{"compound": "tetragonal Co1 Ga1 Ni4 Rh2", "space_group": "P-4m2, No. 115", "method": "ML-r²SCAN", "ε″ (interband, 5 eV)": 5.8}
{"compound": "tetragonal Al1 Cu2 Y2", "space_group": "I4_122, No. 98", "method": "ML-r²SCAN", "ε″ (interband, 5 eV)": 6.7}
{"compound": "orthorhombic Pd3 Te4 V1", "space_group": "Fmm2, No. 42", "method": "ML-r²SCAN", "ε″ (interband, 5 eV)": 6.4}
{"compound": "Zn2CuSiNi2GePt", "space_group": "P4/mmm", "method": "ML-r²SCAN", "ε″ (interband, 5 eV)": 9}
{"compound": "rhombohedral Ni3 Sn2 Ti2", "space_group": "R3m, No. 160", "method": "ML-r²SCAN", "ε″ (interband, 5 eV)": 9}
{"compound": "monoclinic Bi2 Ge2 Te1", "space_group": "P2_1/m, No. 11", "method": "ML-r2SCAN+rVV10", "ε″ (interband, 5 eV)": 6.1}
{"compound": "La2AgHg3B2Pt8", "space_group": "P6/mmm", "method": "ML-r²SCAN", "ε″ (interband, 5 eV)": 6.8}
{"compound": "SrRu2Sc", "space_group": "R-3m", "method": "ML-r²SCAN", "ε″ (interband, 5 eV)": 6.0}
{"compound": "Cu2CoTe4", "space_group": "C2/m", "method": "ML-r²SCAN", "ε″ (interband, 5 eV)": 6.6}
{"compound": "tetragonal Cu2 La1 Zn4", "space_group": "I4/mmm, No. 139", "method": "ML-r²SCAN", "ε″ (interband, 5 eV)": 6.9}
{"compound": "cubic Co1 Cu1 In1 V1", "space_group": "F-43m, No. 216", "method": "ML-r²SCAN", "ε″ (interband, 5 eV)": 8.2}
{"compound": "rhombohedral La1 O9 Pt2", "space_group": "R-3m, No. 166", "method": "ML-r²SCAN", "ε″ (interband, 5 eV)": 3.7}
{"compound": "Al2In3Cu4Ir6", "space_group": "F-43m", "method": "ML-r²SCAN", "ε″ (interband, 5 eV)": 7.4}
{"compound": "orthorhombic Ge1 Ru2 Sc3 Si1 Zn3", "space_group": "Cmcm, No. 63", "method": "ML-r²SCAN", "ε″ (interband, 5 eV)": 9}
{"compound": "tetragonal Ir4 Pt5 Zr2", "space_group": "I4/mmm, No. 139", "method": "ML-r²SCAN", "ε″ (interband, 5 eV)": 10}
{"compound": "monoclinic Ga2 In3 Ru2", "space_group": "C2/m, No. 12", "method": "ML-r²SCAN", "ε″ (interband, 5 eV)": 12}
{"compound": "monoclinic Cu16 La7 Ni16 Y1", "space_group": "P2_1, No. 4", "method": "ML-r²SCAN", "ε″ (interband, 5 eV)": 6.8}
{"compound": "cubic Ru2 Sn1 Ti1", "space_group": "Fm-3m, No. 225", "method": "ML-r²SCAN", "ε″ (interband, 5 eV)": 11}
{"compound": "monoclinic La2 Ni5 Sn4", "space_group": "C2/m, No. 12", "method": "ML-r²SCAN", "ε″ (interband, 5 eV)": 9}
{"compound": "monoclinic Te6 Y5", "space_group": "C2/m, No. 12", "method": "ML-r2SCAN+rVV10", "ε″ (interband, 5 eV)": 9}
{"compound": "orthorhombic O6 Pd2 Rh1 Sr1", "space_group": "Cmmm, No. 65", "method": "ML-r²SCAN", "ε″ (interband, 5 eV)": 4.4}
{"compound": "orthorhombic B1 Fe1 Ru1", "space_group": "Pnma, No. 62", "method": "ML-r²SCAN", "ε″ (interband, 5 eV)": 10}
{"compound": "Y11Al3Pd12", "space_group": "R3", "method": "ML-r²SCAN", "ε″ (interband, 5 eV)": 7.1}
{"compound": "rhombohedral Bi1 Ca2 Ir4 La3 Ni12 Sn9", "space_group": "R3m, No. 160", "method": "ML-r²SCAN", "ε″ (interband, 5 eV)": 8.5}
{"compound": "monoclinic Ni1 S8 Zr4", "space_group": "C2/m, No. 12", "method": "ML-r²SCAN", "ε″ (interband, 5 eV)": 7.5}
{"compound": "tetragonal Ge9 In3 Mg1 Pd4 Sr9", "space_group": "P4/nmm, No. 129", "method": "ML-r2SCAN+rVV10", "ε″ (interband, 5 eV)": 5.9}
{"compound": "hexagonal Ba1 In2 Sn6", "space_group": "P-62m, No. 189", "method": "ML-r2SCAN+rVV10", "ε″ (interband, 5 eV)": 3.1}
{"compound": "orthorhombic Ag3 V5", "space_group": "Pmm2, No. 25", "method": "ML-r²SCAN", "ε″ (interband, 5 eV)": 6.6}
{"compound": "tetragonal Fe2 Ni9 Pd9 Ti4", "space_group": "P4/mmm, No. 123", "method": "ML-r²SCAN", "ε″ (interband, 5 eV)": 6.4}
{"compound": "monoclinic As1 C3 Fe8 Mn1 N3", "space_group": "Cm, No. 8", "method": "ML-r²SCAN", "ε″ (interband, 5 eV)": 9}
{"compound": "Ni4CoN", "space_group": "C2/c", "method": "ML-r²SCAN", "ε″ (interband, 5 eV)": 7.0}
{"compound": "tetragonal Co1 Cr1 Ge2 La1", "space_group": "I-4m2, No. 119", "method": "ML-r²SCAN", "ε″ (interband, 5 eV)": 10}